Machine-learning estimates, not calculations

According to ML-predicted r²SCAN+rVV10, Pnma CuSbS2(001) on I41/a BaMoO4(001) has a work of separation W_sep of 0.36 J m-2.